formula & symmetry & system & functional & remark & charge-state transition level (+/0) referenced to the VBM [eV] \\
\hline
Ba2ZnMoO6 & Fm-3m & La on Ba's site & ML-hybrid DFT (HSE06) & further charges may be stable & 3.14 \\
tetragonal BeZn2Se3 & I-4m2 & vanadium replacing zinc & ML-r2SCAN with HSE06 band edges & further charges may be stable & 1.33 \\
hexagonal MnRaS3 & P6_3/mmc & sulfur-on-radium antisite defect & ML-DD-RSH-CAM & further charges may be stable & 0.43 \\
orthorhombic MgCd2O3 & Imm2 & cadmium interstitial & ML-r2SCAN with HSE06 band edges & further charges may be stable & 1.88 \\